U₄Ti₇B₆ (Im-3m) by ML-r2SCAN → E_coh 5.72 eV atom⁻¹